compound; space group; functional; result
amorphous Si55Mg29Y16 oxynitride with 37% N; -; an ML model of a learned potential; density ρ 3.28 g/cc
Cs6Rb2HfRuO8; Pc; ML-r2SCAN; κ_L (avg., isotopically pure, 300 K, r2SCAN-BTE) 0.53 W/m-K